formula & symmetry & theory & remark & result \\
\hline
MgHf4GaC2 & R-3m & ML-r2SCAN & - & sunlight absorbed by an opaque piece 47.4 % \\
Tm$_6$AlSbAs$_2$P & P1 & ML-r2SCAN & - & absorption of a small sphere in water (400 to 700 nm) 13.8 μm²/μm³ \\
cubic Mg$_3$NF$_3$(100) covered by rhombohedral As(0001) & - & ML-r²SCAN+rVV10 & - & interface dipole 0.60 eV \\
gallium sesquitelluride (Ga$_2$Te$_3$) & Pmmn & ML-optB86b-vdW & - & volume 32.3 Å³/atom \\
Zr$_4$Ru$_5$Ga & P4/mmm & ML-r2SCAN & - & elastic constant (C66) 78.3 GPa \\
VTm$_2$Ag$_2$ & Pnma & ML-r2SCAN & probably metallic, and in good metals electrons carry most of the heat & minimum lattice thermal conductivity 0.509 W/(m K) \\
Y$_6$Co$_{15}$Ni$_4$Ir$_8$Au$_{12}$ & Pmm2 & ML-r2SCAN & - & resistivity times mean free path 20.1 ×10⁻¹⁶ Ω m² \\
Ba$_2$Pb$_2$Sb$_2$P & C2/m & ML-r²SCAN+rVV10 & - & hydrostatic bulk modulus 33 GPa \\